Fm-3m CaF2(111)/Pbcn BiVO4(010) heterointerface by ML-r2SCAN+rVV10 with HSE06 band edges → valence band offset (CaF2 relative to BiVO4) -2.09 eV
Fm-3m CaF2(111)/Fm-3m SrF2(111) heterointerface by ML-r2SCAN+rVV10 with HSE06 band edges → valence band offset (CaF2 relative to SrF2) 0.04 eV
Pnna GeAsSe(001)/Pm-3m SrTiO3(110) heterointerface by ML-r2SCAN+rVV10 with HSE06 band edges → valence band offset (GeAsSe relative to SrTiO3) 0.93 eV
Pa-3 MgTe2(110)/C2/m As2Te3(100) heterointerface by ML-r2SCAN+rVV10 with HSE06 band edges → valence band offset (MgTe2 relative to As2Te3) -0.19 eV
I4/mmm BaO2(001) on P42/mnm TiO2(110) by ML-r2SCAN+rVV10 with HSE06 band edges → valence band offset (BaO2 relative to TiO2) 1.94 eV
Pna21 MgSiN2(120)/Fm-3m PbTe(100) heterointerface by ML-r2SCAN+rVV10 with HSE06 band edges → valence band offset (MgSiN2 relative to PbTe) -1.69 eV
I41/a CaMoO4(101)/P63/mmc MoSe2(0001) heterointerface, coincidence cell 2 by ML-r2SCAN+rVV10 with HSE06 band edges → valence band offset (CaMoO4 relative to MoSe2) -1.68 eV
I4/mmm Th2N2Te(101)/Pm-3m BaSnO3(110) heterointerface by ML-r2SCAN+rVV10 with HSE06 band edges → valence band offset (Th2N2Te relative to BaSnO3) 2.98 eV